Learned estimates of DFT results for possibly hypothetical materials:

When C13H13BrO3 (0 1 0) (space group Cc) is calculated with ML-r²SCAN, the surface energy γ is 0.06 J m-2.